Surrogate-model predictions

a Cu<sub>3</sub>Au(111)/hexagonal C(0001) junction was studied in ML-predicted r2SCAN+rVV10, where its work of separation equals 0.43 J/m².